Estimates from a network trained on simulations for possibly hypothetical materials:

When Mg$_{3}$ZrZn$_{8}$ (#156) is calculated with ML-r²SCAN, the bulk modulus is 85 GPa. When Ra$_{3}$Sr$_{3}$In$_{4}$W$_{2}$Se$_{18}$ (#123) is calculated with ML-r²SCAN (remark: without LO-TO splitting), the highest zone-center phonon frequency is 288 cm-1. When a (012)-oriented CoPt$_{3}$Si$_{4}$ surface (#11) is calculated with ML-RPBE, the adsorption energy of S by RPBE is -0.93 eV. We ran ML-r2SCAN+rVV10 on Bi$_{4}$RuBr$_{6}$ (#55) and found that its bulk modulus is 18.4 GPa.